In place of calculations or measurements, all entries below give a machine-learned model's estimate of what the named method would yield. Some random noise has been added.

Property: complex binding energy (neutral defects, energy released on pairing); system: a bismuth–indium defect pair (Bi_{Si}–In_{Si}) in silicon-I; ML-hybrid DFT (HSE06) value: about 1.6 eV.
ML-hybrid DFT (HSE06) puts the stepwise interstitial binding energy for the Ru interstitial added to the dopant-decorated vacancy Ga4V in germanium (Ge) (remark: all defects neutral) at about 2.55 eV.
Estimated binding energy of the complex (energy cost of separating the pair) for neutral defects for an interstitial vanadium atom paired with Ge-site Y in zinc-blende Si0.5Ge0.5 (an ordered alloy) (ML-hybrid DFT (HSE06)): about 2.18 eV.
If ML-hybrid DFT (HSE06) is used for a monovacancy with three S and one Bi substituted in its first shell in Si (remark: all defects neutral), the resulting total vacancy-dopant binding energy is about 9.9 eV.
The ML-hybrid DFT (HSE06) pairing energy for neutral pair from neutral constituents (energy released on pairing) for a germanium–manganese defect pair (Ge(Si)–Mn(i)) in diamond cubic silicon (Fd-3m, #227) is 0.3 eV.
Result for a vacant site bordered by two Se in substitutional positions in diamond-cubic Ge, ML-hybrid DFT (HSE06) level, full dissociation energy (cost of separating the cluster into a vacancy and individual dopants, all neutral): 4.46 eV.
The ML-hybrid DFT (HSE06) functional places the stepwise interstitial binding energy for the vacancy-dopant cluster B3V in diamond-cubic germanium with an extra Ta atom between lattice sites attached (remark: all defects neutral) at 5.01 eV.
The short answer is that the ML-hybrid DFT (HSE06) Eb (energy cost of separating the pair) for neutral pair from neutral constituents for As on Si's site next to B on Si's site in zinc-blende SiGe (F-43m, an ordered alloy) is 1.4 eV.
Next is an O–C defect pair (Oᵢ–Cᵢ) in diamond-cubic germanium (Fd3̄m), where ML-hybrid DFT (HSE06) puts the binding energy (isolated defects minus complex) for neutral defects at about 0.7 eV.
The ML-hybrid DFT (HSE06) value of the interstitial detachment energy (cost of moving the added interstitial far from the cluster, all species neutral) for one Zr atom in an interstitial position bound to the Te2V cluster in diamond-cubic germanium (Fd-3m) is 2.53 eV.
For an Ag dopant on a Si site complexed with a Ru dopant on a Ge site (AgSi–RuGe) in zinc blende SiGe (alloy with ordered site occupancy), the E_bind (positive = bound) for neutral defects expected from ML-hybrid DFT (HSE06) is about -0.1 eV.
The predicted Eb (positive = bound) for neutral defects for Nb_Ge-Sb_Ge in zinc-blende SiGe (F-43m, alloy with ordered site occupancy), using ML-hybrid DFT (HSE06), is 0.59 eV.
For the total vacancy-dopant binding energy of the vacancy-dopant cluster S3V in diamond-cubic Ge (Fd-3m) (remark: all defects neutral), ML-hybrid DFT (HSE06) yields 6.2 eV.
